Every entry in this file is a machine-learned estimate of what the listed functional would return, not a calculated or measured result. Some random noise has been added.

The binding energy (neutral pair relative to its separate neutral parts, positive if bound) for the first-neighbour pair formed by S at an interstitial site and Zn on the Ti sublattice in rutile TiO2, according to ML-HSE06, is 3.7 eV.
Modelling Sc occupying one Al site adjacent to interstitial Pt in Al2O3 (R-3c) with ML-HSE06, one finds that the pair binding energy (energy of the isolated neutral defects minus that of the neutral pair) is about 1.5 eV.
At the ML-HSE06 level, the neutral complex binding energy for the Hf-on-Zn substitution in the first coordination shell of S on the Te sublattice in zinc-blende ZnTe is 0.8 eV.
For reference, the ML-HSE06 pairwise binding energy for a single N vacancy and substitutional As on the Al site side by side in AlN (P63mc) (remark: all defects neutral) is 1.7 eV.
Within ML-HSE06, the binding energy for the nearest-neighbour pair of the Re-on-Ga substitution and one C atom in place of a host N atom in wurtzite GaN (remark: all defects neutral) comes to 2.1 eV.
Going by ML-HSE06, the pair dissociation energy (energy needed to split the neutral pair into isolated neutral defects) for a defect pair in In0.5Ga0.5As, with In and Ga in alternate (001) planes (the real alloy is mostly random) with a single Ga vacancy next to the Cd-on-In substitution should be about 0.29 eV.
Evaluating the pairing energy (isolated neutral defects minus neutral pair, positive if bound) for a pair of adjacent defects in zinc-blende ZnTe comprising F at a site normally held by Te and the Ti interstitial with ML-HSE06 gives about 1.00 eV.
Entry for the Sb-on-F substitution directly beside an interstitial Nb atom in fluorite CaF2: ML-HSE06 complex binding energy (sum of the two neutral formation energies minus that of the neutral pair) = about 4.8 eV.
Modelling the nearest-neighbour pair of an interstitial Na atom and B at an interstitial site in InP with ML-HSE06, one finds that the binding energy (energy released when two neutral defects form a neutral pair) is 1.4 eV.
If you need the pair binding energy (energy of the isolated neutral defects minus that of the neutral pair) for a pair of adjacent defects in wurtzite GaN comprising the Cl_i defect and Br at a site normally held by N, ML-HSE06 gives 2.0 eV.
When a single W interstitial paired with the Co interstitial at nearest-neighbour distance in quartz-type GeO2 is treated with ML-HSE06, the complex binding energy (sum of the two neutral formation energies minus that of the neutral pair) is about 1.2 eV.
The ML-HSE06 value of the binding energy (separated minus paired, all defects neutral) for the Pd_Zn substitutional defect adjacent to the B interstitial in ZnSe (F-43m) is 3.4 eV.
If ML-HSE06 is used for a complex of the Hf_i defect and Sc on the Ga sublattice at nearest-neighbour separation in wurtzite GaN, the resulting neutral-pair binding energy is 0.4 eV.
The ML-HSE06 number for the defect-pair binding energy (all species neutral, positive for attraction) of a single Mn atom replacing Ga and interstitial Cu in adjacent positions in the GaSb lattice is 0.90 eV.
We report the ML-HSE06 neutral complex binding energy for β-Si3N4 with O at an interstitial site sitting right next to H on the N sublattice as about 5.15 eV.
For the nearest-neighbour configuration of O at a site normally held by As and the Zn_i defect in GaAs (F-43m) (remark: all defects neutral), the pair binding energy at the ML-HSE06 level of theory is about 1.9 eV.
